| Formula | Space group | Case | Method | Remark | Result |
|---|---|---|---|---|---|
| Ta<sub>3</sub>Ge<sub>2</sub> (tantalum germanide) | P4/mbm | (100) facet | ML-r2SCAN meta-GGA | - | work function φ 3.9 eV |
| HfGeZn | C2/c | Ge and Zn on each other's sites, charge: 0 | ML-r2SCAN meta-GGA | - | energy cost of swapping two nearby atoms 0.8 eV |
| ScIr<sub>3</sub>H (scandium iridium hydride) | Pm-3m | (211) facet | ML-r2SCAN meta-GGA | - | E<sub>surf</sub> 2.4 J/m² |
| RbBeF<sub>3</sub> (rubidium beryllium fluoride) | Pnma | - | ML-HSE06 hybrid DFT | - | optical permittivity ε<sub>opt</sub> 1.9 |
| germanium (Ge) | Fd-3m | point defect Ni<sub>Ge</sub> | an ML model of the study of a defect (r2SCAN, against HSE06's band edges) | further charges may be stable | formation energy of the defect with the Fermi level at mid-gap, under growth conditions that favour it 1.6 eV |
| amorphous Mg<sub>26.6</sub>Ti<sub>15.6</sub>O<sub>57.8</sub> | - | - | ML-r2SCAN meta-GGA | a learned potential made the glass | low-frequency dielectric constant 17 |
| Zr<sub>2</sub>Si/ZnSe(001) | - | - | ML-r2SCAN with HSE06 band edges | this method failed a lab check | barrier height Φ<sub>Bn</sub> 0.9 eV |
| amorphous Al<sub>19</sub>Ta<sub>15</sub>O<sub>66</sub> | - | - | ML-r2SCAN+rVV10 | a learned potential made the glass | Young's modulus of elasticity 117 GPa |
| amorphous Y<sub>0.6</sub>Si<sub>0.4</sub>O<sub>1.7</sub>/GaN | - | - | ML-r2SCAN with hybrid band edges | a learned potential made the glass; this method failed a lab check | electron tunneling barrier 2.5 eV |
| Fe-Cu compound Fe<sub>3</sub>Cu | P6<sub>3</sub>/mmc | (10-10) facet | ML-r2SCAN meta-GGA | - | work function φ 4.6 eV |
| Ba<sub>3</sub>ZrTa<sub>3</sub>O<sub>10</sub> (barium zirconium tantalum oxide) | Pmmn | (110) facet | an ML model of the study of adsorption in HSE06+D4 (starting from r2SCAN's structures) | - | adsorption energy E<sub>ads</sub> of CO calculated using HSE06 with the D4 dispersion correction -2.3 eV |
| CaEuU<sub>2</sub>O<sub>8</sub> (calcium europium uranium oxide) | R-3m | - | ML-r2SCAN meta-GGA | - | predicted energy band gap 0.0 eV |
| ZnGa<sub>2</sub>GeP<sub>4</sub> | I-42m | - | ML-r2SCAN+rVV10 | - | formation energy -0.4 eV atom⁻¹ |
| V<sub>4</sub>ZnGeC<sub>2</sub> | P-6m2 | - | ML-r2SCAN meta-GGA | - | bulk modulus K 184 GPa |
| manganese (Mn) | Im-3m | Si in dilute solid solution | ML-r2SCAN meta-GGA | - | enthalpy of solution from the pure element -0.8 eV |
| LaNiS<sub>2</sub> (lanthanum nickel sulfide) | P2<sub>1</sub>/c | point defect Ta<sub>Ni</sub>, in the growth environment that most promotes this defect | ML-r2SCAN with HSE06 band edges | further charges may be stable | formation energy with the Fermi level at midgap 2.9 eV |
| YSe/AlGaN<sub>2</sub>(0001) | - | - | ML-r2SCAN with HSE06 band edges | this method failed a lab check | barrier height Φ<sub>Bn</sub> 1.1 eV |
| FrClO<sub>4</sub> | I4<sub>1</sub>/a | - | ML-HSE06 hybrid DFT | - | predicted energy band gap 7.5 eV |
| Cu<sub>2</sub>MoO<sub>5</sub> (copper molybdenum oxide) | C2/m | - | ML-r2SCAN meta-GGA | - | bulk modulus K 64 GPa |
| crystalline IrTc on an amorphous Al<sub>2</sub>O<sub>3</sub> substrate | - | - | ML-r2SCAN meta-GGA | a learned potential made the glass; this method failed a lab check | Φ<sub>m</sub>,eff 4.9 eV |
| Ga<sub>4</sub>GeO<sub>8</sub>(001) (C2/m)/PbS(100) (Fm-3m) | - | - | ML-r2SCAN+rVV10 with HSE06 band edges | - | VBO (Ga<sub>4</sub>GeO<sub>8</sub> relative to PbS) -3.7 eV |
| Zr2Ta3Ir | P63/mmc | - | ML-r2SCAN meta-GGA | - | modulus of elasticity in shear 82 GPa |
| bilayer In<sub>2</sub>SbTe<sub>2</sub> | - | - | ML-r2SCAN+rVV10 | this method failed a lab check | work of separation 0.26 J/m² |
| amorphous CaBH (atomic ratio Ca:B:H = 44:14:42, mass density 2.455 g cm⁻³) | - | - | ML-r2SCAN meta-GGA | a learned potential made the glass | low-frequency dielectric constant 13 |